Surrogate-model predictions

AlN, magnesium–manganese defect pair (Mg_Al–Mn_i) | ML-estimated DFT-HSE06 (remark: shallow levels aren't counted) | (+1/0) CTL above the VBM: 2.67 eV
ordered Hf0.5Zr0.5O2 (Pc), sulfur–titanium defect pair (SO–TiHf), alloy with ordered site occupancy | ML-estimated DFT-HSE06 (remark: shallow levels aren't counted) | (0/−1) CTL above the VBM: 3.86 eV
zinc-blende InP (F-43m), S on P's site next to interstitial Fe | surrogate DFT-HSE06 (remark: shallow levels aren't counted) | (+2/+1) CTL above the VBM: 0.53 eV
2H-WSe2, gallium–silicon defect pair (GaW–SiW) | surrogate DFT-HSE06 (remark: shallow levels aren't counted) | (0/−1) CTL above the VBM: 0.28 eV
4H-SiC (P63mc), B on C's site next to Mg on Si's site | ML-predicted DFT-HSE06 (remark: shallow levels aren't counted) | (−2/−3) CTL above the VBM: 2.98 eV
diamond (C), phosphorus–nickel defect pair (P_C–Ni_i) | ML-estimated DFT-HSE06 (remark: shallow levels aren't counted) | (0/−1) CTL above the VBM: 4.42 eV
quartz-type GeO2, aluminum–arsenic defect pair (AlGe–AsO) | estimated DFT-HSE06 (remark: shallow levels aren't counted) | (0/−1) CTL above the VBM: 3.7 eV
anatase (TiO2), scandium–sodium defect pair (Sc_Ti–Na_i) | ML-predicted DFT-HSE06 (remark: shallow levels aren't counted) | (+1/0) CTL above the VBM: 0.75 eV
monoclinic HfO2 (P21/c), barium–lanthanum defect pair (BaHf–LaHf) | ML-predicted DFT-HSE06 (remark: shallow levels aren't counted) | (−1/−3) CTL above the VBM: 1.86 eV
cubic BAs, aluminum–beryllium defect pair (AlB–BeB) | estimated DFT-HSE06 (remark: shallow levels aren't counted) | (0/−1) CTL above the VBM: 0.12 eV
zinc blende Si0.5Ge0.5, gold–phosphorus defect pair (AuSi–PSi), alloy with ordered site occupancy | ML-DFT-HSE06 (remark: shallow levels aren't counted) | (+1/0) CTL above the VBM: 0.11 eV
diamond cubic Si (Fd-3m), Ag on Si's site next to interstitial Cr | ML-predicted DFT-HSE06 (remark: shallow levels aren't counted) | (0/−1) CTL above the VBM: 0.89 eV
C-type Sc2O3, boron–hydrogen defect pair (B_Sc–H_i) | ML-predicted DFT-HSE06 (remark: shallow levels aren't counted) | (+2/+1) CTL above the VBM: 0.36 eV
zinc blende ZnS (F-43m), sodium–silicon defect pair (NaZn–SiZn) | ML-predicted DFT-HSE06 (remark: shallow levels aren't counted) | (+1/−1) CTL above the VBM: 2.83 eV
Si2N2O (Cmc21), S on N's site next to interstitial Cr | ML-DFT-HSE06 (remark: shallow levels aren't counted) | (+1/0) CTL above the VBM: 4.7 eV
theta-Al2O3 (C2/m), iron–carbon defect pair (Fe_Al–C_i) | ML-predicted DFT-HSE06 (remark: shallow levels aren't counted) | (+2/+1) CTL above the VBM: 1.32 eV
α-quartz SiO2 (P3221), iron–tin defect pair (FeSi–SnSi) | ML-predicted DFT-HSE06 (remark: shallow levels aren't counted) | (−1/−2) CTL above the VBM: 7 eV
2H-MoS2, tin–tantalum defect pair (SnMo–TaMo) | ML-estimated DFT-HSE06 (remark: shallow levels aren't counted) | (−2/−3) CTL above the VBM: 1.11 eV
A-La2O3, chromium–lithium defect pair (Cr_i–Li_i) | estimated DFT-HSE06 (remark: shallow levels aren't counted) | (+1/0) CTL above the VBM: 4.6 eV
wurtzite ZnO (P63mc), P on O's site next to interstitial H | ML-DFT-HSE06 (remark: shallow levels aren't counted) | (+4/+2) CTL above the VBM: 0.05 eV
GaAs, rhenium–tin defect pair (ReGa–SnGa) | ML-predicted DFT-HSE06 (remark: shallow levels aren't counted) | (+1/0) CTL above the VBM: 1.02 eV
zinc-blende GaP (F-43m), Fe on Ga's site next to interstitial N | surrogate DFT-HSE06 (remark: shallow levels aren't counted) | (+1/0) CTL above the VBM: 0.1 eV
β-Ga2O3, fluorine–nitrogen defect pair (F_O–N_i) | ML-predicted DFT-HSE06 (remark: shallow levels aren't counted) | (+1/0) CTL above the VBM: 1.91 eV
InGaZnO4 (#10), substitutional nitrogen impurity at the oxygen site neighboring a substitutional boron impurity at the zinc site, ordered alloy | ML-predicted DFT-HSE06 (remark: shallow levels aren't counted) | (+4/+3) CTL above the VBM: 0.84 eV
bixbyite In2O3 (Ia-3), sodium–chromium defect pair (Na_In–Cr_i) | ML-estimated DFT-HSE06 (remark: shallow levels aren't counted) | (+2/+1) CTL above the VBM: 0.54 eV
cubic BN, fluorine–yttrium defect pair (FN–YB) | estimated DFT-HSE06 (remark: shallow levels aren't counted) | (+1/0) CTL above the VBM: 3.6 eV
GaSb, tellurium–hydrogen defect pair (Te_Sb–H_i) | ML-predicted DFT-HSE06 (remark: shallow levels aren't counted) | (+2/0) CTL above the VBM: 0.05 eV
2H-WS2 (P63/mmc), selenium–nitrogen defect pair (Se_S–N_i) | ML-predicted DFT-HSE06 (remark: shallow levels aren't counted) | (+1/0) CTL above the VBM: 0.52 eV
tetragonal SnO, copper–nitrogen defect pair (Cu_Sn–N_i) | ML-estimated DFT-HSE06 (remark: shallow levels aren't counted) | (+1/0) CTL above the VBM: 0.13 eV
CuAu-I ordered In0.5Ga0.5As, boron–fluorine defect pair (B_In–F_i), alloy with ordered site occupancy | surrogate DFT-HSE06 (remark: shallow levels aren't counted) | (+1/0) CTL above the VBM: 0.23 eV
Cu2O (Pn-3m), zirconium–hydrogen defect pair (Zr_Cu–H_i) | surrogate DFT-HSE06 (remark: shallow levels aren't counted) | (+1/0) CTL above the VBM: 0.65 eV
ceria (CeO2) (Fm-3m), Te on O's site next to a vacancy of O | ML-predicted DFT-HSE06 (remark: shallow levels aren't counted) | (+4/+2) CTL above the VBM: 1.21 eV